Surrogate-model predictions

Within ML-estimated r2SCAN+rVV10, hexagonal InN (10-10) deposited on tetragonal SrO<sub>2</sub> (001) is found to have a work of separation of 0.83 J/m². hexagonal Hf (0001) deposited on tetragonal Pt<sub>3</sub>Ge (211) was studied in ML-estimated r2SCAN+rVV10, where its work of separation equals 5.21 J/m². Within ML-estimated r2SCAN+rVV10, cubic NiO (100) deposited on cubic GeTe (100) is found to have a work of separation of 0.76 J/m². Within ML-estimated r2SCAN+rVV10, tetragonal TiAl (001) deposited on TiSi<sub>2</sub> (010) [Cmcm] is found to have a work of separation of 4.89 J/m². orthorhombic MoO<sub>3</sub> (100) deposited on rhombohedral RbYS<sub>2</sub> (0001) was studied in ML-estimated r2SCAN+rVV10, where its work of separation equals 0.52 J/m². cubic Fe<sub>3</sub>Al (100) deposited on cubic NbIr<sub>3</sub> (100) was studied in ML-estimated r2SCAN+rVV10, where its work of separation equals 6.6 J/m². Within ML-estimated r2SCAN+rVV10, P21/c MoO2(010) on Pm-3m HfIr3(110) is found to have a work of separation of 2.44 J/m². Within ML-estimated r2SCAN+rVV10, hexagonal Ti<sub>5</sub>Si<sub>3</sub> (0001) deposited on tetragonal Y<sub>2</sub>BiO<sub>2</sub> (001) is found to have a work of separation of 2.59 J/m².